Calculated results with some random noise added

When a single F atom replacing O adjacent to P on the Si sublattice in Si2N2O (Cmc21) is calculated with approximate HSE06, the pair binding energy at total charge -2 is 1.14 eV. We ran approximate HSE06 on Zn on Ga's site next to interstitial Li in β-Ga2O3 and found that its binding energy for Zn_Ga(-1) + Li_i(+1) → Zn_Ga–Li_i(0) is 0.66 eV. We ran approximate hybrid DFT (HSE06) on vanadium hopping between interstitial positions in zinc-blende BN (F-43m) (q=+2, unpaired electrons: 3) (remark: If the spin changes on the way, to 1 unpaired electrons, the barrier in r2SCAN could be as low as 1.42 eV; If the spin changes on the way, to 1 unpaired electrons, the barrier in HSE06 could be as low as 1.44 eV) and found that its ΔEm for 3D migration is 1.54 eV. When Li_i with charge +1 in ZnTe (zinc-blende) is calculated with approximate HSE06, the long-range migration barrier (in all three dimensions) is 0.27 eV. We ran approximate HSE06 on substitutional C on the Si site and the Cu_i defect on neighbouring sites in diamond cubic Si (remark: the host may rearrange around C_Si–Cu_i(-1)) and found that its stabilization energy of the pair in C_Si(0) + Cu_i(0) + e⁻ → C_Si–Cu_i(-1) is 0.37 eV. We ran approximate HSE06 on a Sc atom occupying a Hf site next to Sn at a Hf site in monoclinic HfO2 and found that its stabilization energy of the pair in Sc_Hf(-1) + Sn_Hf(-2) → Sc_Hf–Sn_Hf(-3) is -0.32 eV. When a complex of tin substituting for silicon and an oxygen vacancy in α-quartz SiO2 is calculated with approximate HSE06, the reaction energy gain for Sn_Si(0) + v_O(0) → Sn_Si–v_O(0) is 2.05 eV. We ran approximate HSE06 on Na at a Ca site next to a V_Ca vacancy in CaF2 (Fm-3m) and found that its binding energy (positive if they attract) (Na_Ca(-1) + v_Ca(-1) → Na_Ca–v_Ca(-2)) is -0.18 eV. We ran approximate HSE06 on a complex of substitutional Al on the Hf site and the Mg-on-Hf substitution at nearest-neighbour separation in HfZrO4 (Pc) (an ordered alloy) (remark: the host may rearrange around Al_Hf–Mg_Hf(+1); a lower state of Al_Hf–Mg_Hf(+1) may be missing; the host may rearrange around Mg_Hf(+1); a lower state of Mg_Hf(+1) may be missing) and found that its binding energy (positive if they attract) (Al_Hf(0) + Mg_Hf(+1) → Al_Hf–Mg_Hf(+1)) is 1.39 eV. We ran approximate HSE06 on Si at a site normally held by C directly beside B at a site normally held by C in 4H-SiC and found that its +1/0 ionization level above the VBM is 0.49 eV. We ran approximate HSE06 on a nearest-neighbor pair of a P_N substitution and C on the N site in wurtzite GaN and found that its binding energy (attraction positive) for C_N(0) + P_N(0) → C_N–P_N(0) is 0.33 eV. We ran approximate HSE06 on the F_O-Li_Be pair in α-BeO and found that its equilibrium binding energy at the valence band's top is 0.51 eV.